compound	functional	electron barrier [eV]
Ag(001)/Sr-terminated SrSnO3(010) stack	ML-r²SCAN+rVV10 with HSE06 band edges	0.87
TiAl(101)/MgWO4(−111) stack	ML-r²SCAN+rVV10 with HSE06 band edges	0.61
Fe(110)/SrO-terminated SrTiO3(001) stack	ML-r²SCAN+rVV10 with HSE06 band edges	0.27
Ce(111)/Mg-terminated KMgF3(001) stack	ML-r²SCAN+rVV10 with HSE06 band edges	2.70